# Approximate values from a learned model for known or invented materials (not first-principles results)

NbNi3Si2 [C2221] was studied in ML-r²SCAN, where its spectral width of the hyperbolic regime equals 0.00 eV.
Within ML-r²SCAN, Mg18Ga3Ag4Au4 [P1] is found to have a spectral width of the hyperbolic regime of 0.00 eV.